Estimates for ideal, clean interfaces

ML-estimated r2SCAN+rVV10 predicts that Nb3Al2C(110)/Ni3Si(100) has a work of separation of 4.64 J/m².
ML-estimated r2SCAN+rVV10 predicts that Ra(110)/CuMnAs(001) has a work of separation of 1.87 J/m².
ML-estimated r2SCAN+rVV10 gives BaNb2O6(001)/AlNbO4(001) a work of separation of 0.68 J/m².
ML-estimated r2SCAN+rVV10 predicts that P-62m Pd2Ge(11-21) on Pm-3m ZrRh3(111) has a work of separation of 3.73 J/m².
ML-estimated r2SCAN+rVV10 gives HfIr3(100)/YGe(111) a work of separation of 4.59 J/m².
ML-estimated r2SCAN+rVV10 predicts that Os(0001) bonded to Ta2O5(111) (remark: this method failed a lab check: a work of adhesion's change between two substrates) has a work of separation of 1.53 J/m².
ML-estimated r2SCAN+rVV10 gives Al3Sc(111) bonded to TiC(001) (remark: this method has passed no lab check, and failed one on pairs that react) a work of separation of 2.26 J/m².
ML-estimated r2SCAN+rVV10 predicts that Ce(001) bonded to rutile-structured TiO2(101) (remark: this method failed a lab check: a work of adhesion's change between two substrates) has a work of separation of 2.45 J/m².